These calculated values have been blurred a little, so none is exact

- MgO, vacancy-assisted diffusion of substitutional sodium on magnesium sites, q = -3: approximate HSE06 (remark: The guest and the vacancy have formal charges of one sign, so they may repel, and be kept together only by the definition) ΔE<sub>m</sub> for 3D migration 1.8 eV
- low quartz (SiO<sub>2</sub>), tin–potassium defect pair (Sn<sub>Si</sub>–K<sub>i</sub>): approximate HSE06 (remark: the host may rearrange around Sn_Si–K_i(0)) complex binding energy (isolated defects minus complex) for neutral defects 2.32 eV
- zircon-type HfSiO<sub>4</sub>, titanium interstitial migration, q = +4: approximate r2SCAN (remark: r2SCAN's barrier changed by +0.55 eV from the smaller supercell to the larger, so it may not be converged in the cell's size) E<sub>mig</sub> along [0 0 1] 1 eV
- diamond cubic Si (Fd-3m), Al on Si's site next to Sn on Si's site: approximate HSE06 complex binding energy (isolated defects minus complex) for Fermi energy at the conduction band edge 0.05 eV
- LaAlO3 (R-3c), Co migration by the interstitial mechanism, rhombohedral, charge 0, unpaired electrons: 1: approximate r2SCAN ΔE<sub>m</sub> for 3D migration 1.39 eV
- GaN, manganese–beryllium defect pair (Mn<sub>Ga</sub>–Be<sub>i</sub>): approximate HSE06 E(2+/1+) - E<sub>VBM</sub> 0.56 eV
- BN (F-43m), S migration by the vacancy mechanism, zinc-blende, on N's site, paired with a vacancy of N, charge +2: approximate r2SCAN ΔE<sub>m</sub> for 3D migration 7.6 eV
- bixbyite In2O3 (Ia-3), N on O's site next to interstitial H: approximate HSE06 complex binding energy (isolated defects minus complex) for (N<sub>O</sub>–H<sub>i</sub>)<sup>0</sup> from N<sub>O</sub><sup>1-</sup> + H<sub>i</sub><sup>1+</sup> 1.65 eV